Compound	Symmetry	Theory	Formation energy [eV per atom]
Y2MnRu4Ge3	P-4m2	ML-DFT (r2SCAN)	-0.57
Y₂Ti₂CuGa	P4/mmm	ML-DFT (PBEsol)	-0.22